Estimated by a model fitted to DFT

tetragonal MoSi2(110) covered by trigonal IrGe4(10-10)
functional: ML-r2SCAN+rVV10
work of separation: 2.65 J/m²

rhombohedral Ca2AsI(0001) covered by cubic SrCl2(111)
functional: ML-r2SCAN+rVV10
work of separation: 0.44 J/m²

Na(110) on LiNbO3(11−20) (lithium niobate structure)
functional: ML-r2SCAN+rVV10
remark: this method failed a lab check: a work of adhesion's change between two substrates
work of separation: 0.99 J/m²

NiAs-type RhTe(10-10) covered by monoclinic Nb6C5(021)
functional: ML-r2SCAN+rVV10
work of separation: 1.75 J/m²

interface between Ca(111) and MgB2(10−11) (aluminium diboride structure)
functional: ML-r2SCAN+rVV10
remark: this method has passed no lab check, and failed one on pairs that react
work of separation: 1.79 J/m²

Cmcm Sr3Sn2O7(100) on I-4 Cu2ZnSnSe4(100)
functional: ML-r2SCAN+rVV10
work of separation: 0.41 J/m²

β-MoTe2(001) covered by tetragonal Hf2Si(211)
functional: ML-r2SCAN+rVV10
work of separation: 1.28 J/m²

NaCl-type ErAs(100) covered by tetragonal Ti2N(111)
functional: ML-r2SCAN+rVV10
work of separation: 2.39 J/m²

Pm-3m ScAl3(111) on Fm-3m NaBr(100)
functional: ML-r2SCAN+rVV10
remark: this method failed a lab check: work of separation
work of separation: 0.32 J/m²

cubic Fe(110) covered by cubic Ir(110)
functional: ML-r2SCAN+rVV10
work of separation: 5.12 J/m²

interface between Re(0001) and HfO2(001) (baddeleyite structure)
functional: ML-r2SCAN+rVV10
remark: this method failed a lab check: a work of adhesion's change between two substrates
work of separation: 1.6 J/m²

trigonal CaSb2O6(10-11) covered by orthorhombic Al2TiO5(010)
functional: ML-r2SCAN+rVV10
work of separation: 1.15 J/m²

interface between Pt3Sn(111) and IrSi(011) (MnP structure)
functional: ML-r2SCAN+rVV10
remark: this method has passed no lab check, and failed one on pairs that react
work of separation: 3.01 J/m²

orthorhombic Cd2GeAs4(100) covered by hexagonal Ti(10-10)
functional: ML-r2SCAN+rVV10
remark: this method failed a lab check: work of separation
work of separation: 3.37 J/m²

bcc Na(110) covered by tetragonal ZrAl3(101)
functional: ML-r2SCAN+rVV10
work of separation: 1.19 J/m²

Cmcm Ta3N5(001) on P63/mmc LiNbO2(0001)
functional: ML-r2SCAN+rVV10
work of separation: 1.9 J/m²

wurtzite-derived Mg2PN3(100) covered by orthorhombic PdSi(011)
functional: ML-r2SCAN+rVV10
remark: this method failed a lab check: work of separation
work of separation: 1.64 J/m²

α-MoGe2(001) covered by tetragonal Mo2B(211)
functional: ML-r2SCAN+rVV10
work of separation: 4.02 J/m²

cubic Sc3InN(100) covered by cubic HoTl(111)
functional: ML-r2SCAN+rVV10
work of separation: 2.35 J/m²

Im-3m Fe(100) on I4/mcm TlInSe2(110)
functional: ML-r2SCAN+rVV10
remark: this method failed a lab check: work of separation
work of separation: 1.82 J/m²

cubic TbHg(111) covered by orthorhombic TiGe2(010)
functional: ML-r2SCAN+rVV10
work of separation: 2.74 J/m²

Pa-3 PdAs2(111) on P-6m2 MoP(0001)
functional: ML-r2SCAN+rVV10
work of separation: 4.22 J/m²

Pm-3m BaNbO3(100) on R-3m AgScO2(01-12)
functional: ML-r2SCAN+rVV10
remark: this method failed a lab check: work of separation
work of separation: 1.37 J/m²

Fm-3m Co(100) on P4/nmm ZrSiSe(001)
functional: ML-r2SCAN+rVV10
work of separation: 1.83 J/m²

Pnma TiB(001) on R-3m NaRhO2(10-14)
functional: ML-r2SCAN+rVV10
remark: this method failed a lab check: work of separation
work of separation: 4.05 J/m²

loellingite FeAs2(101) covered by orthorhombic SrHfO3(010)
functional: ML-r2SCAN+rVV10
work of separation: 1.3 J/m²

fcc Rh(110) covered by orthorhombic ScGe(111)
functional: ML-r2SCAN+rVV10
work of separation: 4.05 J/m²

cubic Co2MnSi(111) covered by rhombohedral Sb(0001)
functional: ML-r2SCAN+rVV10
work of separation: 2.25 J/m²

orthorhombic YGe3(010) covered by fluorite-type NiSi2(111)
functional: ML-r2SCAN+rVV10
work of separation: 2.32 J/m²

Im-3m Na(110) on P4/nmm BaHfN2(001)
functional: ML-r2SCAN+rVV10
remark: this method failed a lab check: work of separation
work of separation: 0.36 J/m²

interface between Cd(0001) and PtCoO2(01−12) (delafossite structure)
functional: ML-r2SCAN+rVV10
remark: this method has passed no lab check, and failed one on pairs that react
work of separation: 1.44 J/m²

L12 ScRh3(110) covered by TiSi2(021) (Cmcm)
functional: ML-r2SCAN+rVV10
work of separation: 5.05 J/m²